| Formula | Space group | Functional | Energy difference between the first and second conduction bands [eV] |
|---|---|---|---|
| PdCaSrSe3 | C2/m | ML-DFT (r2SCAN) | 1.0 |
| Ag4Cu4Hf8Se5S15 | P2_1 | ML-DFT (r2SCAN) | 0.0 |
| TiBaF6 | R-3 | ML-DFT (r2SCAN) | 0.0 |
| Cs2Te2 | P-62m | ML-r²SCAN+rVV10 | 0.1 |
| YCsTe4 | P4/nbm | ML-r²SCAN+rVV10 | 0.2 |
| Sr3GaSe6 | Cmc2_1 | ML-r²SCAN+rVV10 | 0.1 |
| IrNa3Cl6 | Pnma | ML-DFT (r2SCAN) | 0.0 |
| Hf3Te2Se4 | P31m | ML-r²SCAN+rVV10 | 0.3 |
| AcLaO2S | P3m1 | ML-r²SCAN+rVV10 | 1.3 |
| Mg2Rb2S3 | C2/m | ML-DFT (r2SCAN) | 1.3 |
| GaSiAsS | P3m1 | ML-r²SCAN+rVV10 | 0.5 |
| LiTlGeCS4 | C2/c | ML-DFT (r2SCAN) | 0.2 |
| C13H9SO2 | P2_1 | ML-r²SCAN+rVV10 | 0.0 |
| Sn2SiS6 | Cmcm | ML-DFT (r2SCAN) | 0.2 |
| Ge2PtS6 | Ibam | ML-DFT (r2SCAN) | 0.1 |
| C16H20N2OTe | P-1 | ML-r²SCAN+rVV10 | 0.1 |